Surrogate-model predictions

| formula | space group | case | functional | remark | result |
|---|---|---|---|---|---|
| m-HfO2 | - | Ba_Hf-Mn_i pair | ML-HSE06 | - | binding energy when E_F lies at mid-gap 1.39 eV |
| AlAs | - | interstitially diffusing Co carrying total charge +2, zinc-blende | ML-estimated r2SCAN | - | kinetic barrier to long-range diffusion 0.65 eV |
| alpha-quartz SiO2 | P3221 | nearest-neighbour configuration of the Te_O substitutional defect and substitutional Cu on the Si site | estimated HSE06 | shallow levels aren't counted | energy of the +2/+1 transition above the valence band top 1.48 eV |
| SiGe, ordered as zinc blende (the real alloy is random) | - | Li_i-Na_i complex | ML-predicted HSE06 | shallow levels aren't counted | ε(+2/0) measured down from the conduction band edge 0.18 eV |
| ZnO | P63mc | Nb migration by the vacancy mechanism, wurtzite, on Zn's site, paired with a vacancy of Zn, charge 0 | estimated HSE06 | - | diffusion barrier 1.77 eV |
| rock-salt MgO | - | As_O substitutional defect and Na on the Mg sublattice side by side | surrogate HSE06 | - | fixed-charge binding energy for As_O(+3) + Na_Mg(-1) → As_O–Na_Mg(+2) 1.91 eV |
| 4H-SiC | - | C-site In with an adjacent C vacancy in the -1 charge state | ML-predicted r2SCAN | - | migration barrier 4.85 eV |
| β-Ga2O3 | C2/m | empty Ga lattice site adjacent to the Ga vacancy | estimated HSE06 | shallow levels aren't counted | ε(0/-2) referenced to the valence band edge 1.9 eV |